Output of a DFT surrogate for known or invented materials (not calculations).

C18H22SrO14 (P-1) by ML-HSE06 hybrid DFT => predicted electronic band gap 4.56 eV
InMo4Na5O16 (I41/a) by ML-HSE06 hybrid DFT => predicted electronic band gap 5.27 eV